Estimates from a network trained on simulations for known or invented materials:

crystal & space group & system & method & remark & result \\
\hline
WTi on a SiO$_2$ substrate & - & - & ML-r2SCAN & a learned potential made the glass; this method failed a lab check & effective work function (EWF) 3.83 eV \\
Si–Ti–O–N glass (33.2 at.% Si, 1 at.% Ti, 60.5 at.% O and 5.3 at.% N) & - & - & ML-r2SCAN & a learned potential made the glass & estimated band gap E$_g$ including band-tail states 3.12 eV \\
Hg$_{0.6875}$Zn$_{0.1875}$Cd$_{0.125}$Te/Cd$_x$Mg$_{1-x}$Te (x = 0.9375) heterojunction on CdTe(001) & - & - & ML-HSE06+SOC & this method failed a lab check & E$_c$(Cd$_{0.9375}$Mg$_{0.0625}$Te) - E$_c$(Hg$_{0.6875}$Zn$_{0.1875}$Cd$_{0.125}$Te) 0.81 eV \\
Cu$_3$CaCrN$_3$ & No. 148 & - & ML-HSE06 & - & estimated band gap E$_g$ 0.43 eV \\
InAlAs$_2$/La$_{0.6}$Hf$_{0.4}$O$_{1.7}$ interface & - & - & ML-r2SCAN with hybrid band edges & a learned potential made the glass; this method failed a lab check & E$_c$(La$_{0.6}$Hf$_{0.4}$O$_{1.7}$) - E$_c$(InAlAs$_2$) 1.94 eV \\
film of Lu(0001) [P6$_3$/mmc] on BN(0001) [P6$_3$/mmc] & - & - & ML-r2SCAN+rVV10 with HSE06 band edges & this method failed a lab check & Schottky barrier to the conduction band 1.46 eV \\
Ag$_3$AlSiO$_5$ & No. 13 & - & ML-r2SCAN & - & estimated band gap E$_g$ 0.95 eV \\
Mn & No. 225 & dilute Ru solute & ML-r2SCAN & - & solution energy E$_{sol}$ (elemental solute reference) -0.51 eV \\
Ga(010) on Ni2Si(101) (Co2Si structure) & - & - & ML-r2SCAN+rVV10 & this method failed a lab check & interfacial cleavage energy 2.74 J/m^2 \\
K$_2$Ag$_4$Te$_3$ & No. 12 & K$_{Te}$ & ML-r2SCAN+rVV10 with HSE06 band edges & further charges may be stable & acceptor ionization energy (0/−) 0.39 eV \\
Lu$_3$Ni$_3$Bi$_4$(100) surface & No. 220 & - & ML-RPBE & - & ΔE$_{ads}$(OH) at the RPBE level -1.49 eV \\
VNi$_2$Bi(110) surface & No. 139 & - & ML-r2SCAN & - & surface energy γ 0.60 J/m^2 \\
Fe6SnMo3Ru2O24 & R3m & - & ML-r2SCAN & without LO-TO splitting & highest optical phonon frequency at Γ 929 cm-1 \\
InGaAs$_2$(100) [P$\bar{4}$m2] [zincblende (110)] deposited on GeTe(110) [Fm$\bar{3}$m], fit 4 & - & - & ML-r2SCAN+rVV10 with HSE06 band edges & - & E$_v$(InGaAs$_2$) - E$_v$(GeTe) -0.59 eV \\
FeRhSe$_4$(001) surface & No. 14 & - & ML-r2SCAN & - & WF 4.98 eV \\
Ti$_7$V$_9$N$_{18}$(0001) surface & No. 166 & - & an ML model of the study of adsorption in HSE06 (starting from r2SCAN's structures) & - & CO adsorption energy (HSE06) -0.99 eV \\